Surrogate-model predictions

crystal  symmetry  system  functional  remark  result
β-Ga2O3  -  nearest-neighbour configuration of the Sb-on-Ga substitution and a single Zr atom replacing Ga  surrogate HSE06  -  binding energy for Sb_Ga(0) + Zr_Ga(+1) → Sb_Ga–Zr_Ga(+1) 0.17 eV
β-Si3N4  -  Sn_Si-Be_i complex  ML-HSE06  shallow levels aren't counted  depth of the +2/0 level below the CBM 3.38 eV
diamond cubic Si  Fd-3m  interstitial Cl next to interstitial K  ML-HSE06  shallow levels aren't counted  +1/0 charge-state transition energy above the VBM 0.91 eV
zinc-blende BAs  -  Be replacing a B atom next to Sn substituting for B  ML-estimated HSE06  -  binding energy (positive if they attract) (between neutral defects) 2.28 eV
monoclinic ZrO2  -  substitutional S on the O sublattice beside Mn at a Zr site  estimated HSE06  -  binding energy for all-neutral constituents 1.12 eV
alpha-quartz SiO2  P3221  C on O's site next to Fe on Si's site  ML-HSE06  -  binding energy associated with C_O(-1) + Fe_Si(-1) → C_O–Fe_Si(-2) -0.62 eV
tetragonal SrTiO3  -  F_int carrying total charge -1  ML-estimated r2SCAN  -  long-range migration barrier 0.97 eV
SiGe, ordered as zinc blende (the real alloy is random)  -  complex of an As atom occupying a Si site and Sr in place of one Ge atom  ML-estimated HSE06  shallow levels aren't counted  transition level above valence band (0/-1) 0.5 eV